* NiFeBe2B2 (Pbam): ML-HSE06 hybrid DFT predicted band-gap energy 0.00 eV